Surrogate-model predictions

{"formula": "face-centered cubic Pb (110)/orthorhombic SrZrO3 (001)", "xc": "estimated r²SCAN+rVV10", "remark": "this method failed a lab check: work of separation", "work of separation W_sep [J/m²]": 0.52}
{"formula": "cubic BaSnO3 (100)/cubic MgS (100)", "xc": "estimated r²SCAN+rVV10", "work of separation W_sep [J/m²]": 0.89}
{"formula": "fcc Cu (111)/tetragonal LaOBr (001)", "xc": "estimated r²SCAN+rVV10", "remark": "this method failed a lab check: work of separation", "work of separation W_sep [J/m²]": 0.4}
{"formula": "fluorite-type PtIn2 (111)/anti-ThCr2Si2-type Gd2BiO2 (101)", "xc": "estimated r²SCAN+rVV10", "work of separation W_sep [J/m²]": 1.02}
{"formula": "Nb (110) bonded to NiSi (011) (MnP structure)", "xc": "estimated r²SCAN+rVV10", "remark": "this method has passed no lab check, and failed one on pairs that react", "work of separation W_sep [J/m²]": 3.83}
{"formula": "tetragonal TiGa3 (001)/cubic CdSe (100)", "xc": "estimated r²SCAN+rVV10", "remark": "this method failed a lab check: work of separation", "work of separation W_sep [J/m²]": 1.65}
{"formula": "Pb(111) on NiSi(011) (MnP structure)", "xc": "estimated r²SCAN+rVV10", "remark": "this method has passed no lab check, and failed one on pairs that react", "work of separation W_sep [J/m²]": 1.47}
{"formula": "tetragonal Ti2N (210)/full-Heusler Co2FeAl (110)", "xc": "estimated r²SCAN+rVV10", "work of separation W_sep [J/m²]": 4.04}
{"formula": "Fd-3m La2Sn2O7(100) on Fm-3m KBr(100)", "xc": "estimated r²SCAN+rVV10", "work of separation W_sep [J/m²]": 0.34}
{"formula": "tetragonal TiAl (110)/hexagonal MnSb (10-10)", "xc": "estimated r²SCAN+rVV10", "work of separation W_sep [J/m²]": 2.16}
{"formula": "γ-Ni (110)/trigonal TiTe2 (0001)", "xc": "estimated r²SCAN+rVV10", "work of separation W_sep [J/m²]": 1.73}
{"formula": "face-centered cubic Rh (111)/orthorhombic Ca3SiO (001)", "xc": "estimated r²SCAN+rVV10", "remark": "this method failed a lab check: work of separation", "work of separation W_sep [J/m²]": 2.14}